A fitted model's guesses for known or invented materials.

compound	space group	case	functional	remark	transition level ε(+/0) measured from the VBM [eV]
SrSc₂TiS₆	P-3m1	sulfur-on-scandium antisite defect	ML-HSE06 hybrid DFT	further charges may be stable	0.6
Th₅Ti₂Ge₃O₂₀	Cmmm	germanium-on-thorium antisite defect	ML-r2SCAN with HSE06 band edges	further charges may be stable	0.9
V₂WO₈	Cm	carbon-on-oxygen substitution	ML-r2SCAN with HSE06 band edges	further charges may be stable	2.4
BaZn₂Si₂O₇	Cmcm	manganese-on-oxygen substitution	ML-r2SCAN with HSE06 band edges	further charges may be stable	2.7